Surrogate-model predictions for materials that may not exist

We ran ML-r2SCAN with HSE06 band edges on a Ga vacancy in AgMg2GaSe4 (space group I-42m) (remark: further charges may be stable) and found that its (+/0) CTL above the VBM is 0.81 eV. When Dy on Na's site in Na3Ag3As2 (space group R-3m) is calculated with ML-DD-RSH-CAM (remark: further charges may be stable; 4f levels left out), the (+/0) CTL above the VBM is 0.97 eV.